{"compound": "Ti4Ga3Si3PdRh(101) surface", "space_group": "P-42m", "method": "ML-r²SCAN", "mean of the two principal surface stresses (tension positive) [N/m]": 1.91}
{"compound": "ZnGa2O(SeO3)3(010) surface", "space_group": "Pmna", "method": "ML-r²SCAN", "mean of the two principal surface stresses (tension positive) [N/m]": 0.40}
{"compound": "Zr4Co2La5", "space_group": "P2/m", "system": "(10-1) surface", "method": "ML-r²SCAN", "mean of the two principal surface stresses (tension positive) [N/m]": 0.79}
{"compound": "Ta6W5Ga", "space_group": "Immm", "system": "(011) surface", "method": "ML-r²SCAN", "mean of the two principal surface stresses (tension positive) [N/m]": 3.12}